{"formula": "Ba2SrCu", "sg": "Cmcm", "case": "(011) slab", "xc": "ML-r2SCAN", "surface energy per unit area [J m-2]": 0.35}
{"formula": "Bi2Te3 (bismuth telluride)", "sg": "P-3m1", "case": "(0001) slab, from the bulk band edges", "xc": "ML-HSE06", "ionization potential [eV]": 5.41}
{"formula": "PrCrGe3", "sg": "P63/mmc", "case": "(10-12) surface", "xc": "ML-r2SCAN", "surface energy per unit area [J m-2]": 0.97}
{"formula": "Sr20Ge11PN8", "sg": "Pmmn", "xc": "ML-r²SCAN+rVV10", "bulk modulus B [GPa]": 51.2}
{"formula": "Ag2Mg3Ga2S2Cl6", "sg": "P-1", "case": "(001) surface", "xc": "ML-r2SCAN", "ionization potential [eV]": 6.05}
{"formula": "Bi2W2O9", "sg": "Pbcn", "case": "Cl on O's site, in the growth that favours it most", "xc": "ML-r²SCAN with HSE06 band edges", "remark": "further charges may be stable", "defect formation energy at mid-gap [eV]": 0.86}
{"formula": "Hg3AsSe4I", "sg": "P63mc", "xc": "ML-HSE06", "high-frequency dielectric constant ε∞": 7.84}
{"formula": "Cu3Au7", "sg": "C2/m", "xc": "ML-r²SCAN, quasi-harmonic to first order", "mean linear thermal expansion coefficient at room temperature from r2SCAN [×10⁻⁶ K⁻¹]": 17.7}
{"formula": "RbLiRe2O8", "sg": "C2/m", "case": "Dy on Li's site", "xc": "ML-HSE06", "remark": "further charges may be stable; 4f levels left out", "(+/0) thermodynamic transition level above the valence band edge [eV]": 4.62}
{"formula": "C5H12BrNO", "sg": "P21/m", "xc": "ML-r²SCAN+rVV10", "modulus of rigidity [GPa]": 5.6}
{"formula": "LaMo6S8 (lanthanum molybdenum sulfide)", "sg": "R-3", "case": "(01-12) slab", "xc": "ML-r2SCAN", "E_vac − EF [eV]": 5.02}
{"formula": "non-crystalline Zn0.57In0.24Zr0.19O1.31", "xc": "ML-r2SCAN", "remark": "a learned potential made the glass", "ε(0)": 16.4}
{"formula": "Sr2Ca6CdAg3F24", "sg": "P-1", "xc": "ML-r2SCAN", "formation enthalpy [eV/atom]": -3.32}
{"formula": "Ta3Pt2N", "sg": "P4132", "xc": "ML-r2SCAN", "estimated band gap [eV]": 0.00}
{"formula": "Ag2CuTaS4", "sg": "P-42m", "xc": "ML-r²SCAN+rVV10", "electron effective mass m* [m_0]": 1.16}
{"formula": "Ge2CdS3", "sg": "P-3m1", "case": "carriers: both", "xc": "ML-HSE06 with spin-orbit coupling where it matters, over all directions", "electron effective mass m* [m_0]": 0.243}
{"formula": "KBa3O2", "sg": "Cmcm", "xc": "ML-r2SCAN", "estimated band gap [eV]": 0.00}
{"formula": "Pt31MoS32", "sg": "Imm2", "xc": "ML-HSE06+D3", "estimated band gap [eV]": 1.05}
{"formula": "LiAg3Ge12Bi4Te20", "sg": "R3m", "xc": "ML-G0W0 with spin-orbit coupling", "estimated band gap [eV]": 0.53}
{"formula": "Cu2FeGaS4", "sg": "P2221", "xc": "ML-r²SCAN and r²SCAN+rVV10", "static dielectric constant": 12.6}
{"formula": "non-crystalline Te0.42Se0.26Si0.2Ge0.12", "xc": "ML-r²SCAN+rVV10", "remark": "a learned potential made the glass", "formation energy [eV/atom]": -0.11}
{"formula": "Sm3Ir4Ge4", "sg": "Immm", "case": "(011) slab", "xc": "ML-r2SCAN", "E_vac − EF [eV]": 3.31}
{"formula": "single-layer SnSe on a RhTe2 electrode", "xc": "ML-r²SCAN+rVV10 with HSE06 band edges", "remark": "this method failed a lab check", "electron barrier height [eV]": 1.31}
{"formula": "Sr2Ca8Mg", "sg": "P4/mmm", "case": "(110) slab", "xc": "ML-RPBE", "sulfur adsorption energy calculated with the RPBE functional [eV]": -3.19}
{"formula": "Hf3Al8Ag3Pt4", "sg": "F-43m", "xc": "ML-r2SCAN", "bare plasma frequency ωpl [eV]": 2.40}
{"formula": "K2YHf2O2N3", "sg": "R-3m", "xc": "ML-r2SCAN", "remark": "without LO-TO splitting", "highest optical phonon frequency at Γ [1/cm]": 691}
{"formula": "VN(100) deposited on CaO(100), coincidence cell 2", "xc": "ML-r²SCAN+rVV10 with HSE06 band edges", "remark": "this method failed a lab check", "electron barrier height [eV]": 2.45}
{"formula": "Hf8Sc2Re3W6C21", "sg": "Cmmm", "xc": "ML-r2SCAN", "bulk modulus B [GPa]": 301}
{"formula": "non-crystalline Sr0.87Hf0.13O1.13", "xc": "ML-r²SCAN+rVV10", "remark": "a learned potential made the glass", "density [g cm⁻³]": 5.03}
{"formula": "non-crystalline Ti0.72Ta0.24Pb0.04O2.08", "xc": "ML-r2SCAN", "remark": "a learned potential made the glass", "ε(0)": 28.0}
{"formula": "AgAlS2 (silver aluminum sulfide)", "sg": "I-42d", "case": "substitutional vanadium on the S site, in the growth that favours it most", "xc": "ML-r²SCAN with HSE06 band edges", "remark": "further charges may be stable", "defect formation energy at mid-gap [eV]": 3.57}
{"formula": "Hf5Se4O6", "sg": "Fmmm", "xc": "ML-r²SCAN+rVV10", "formation enthalpy [eV/atom]": -2.90}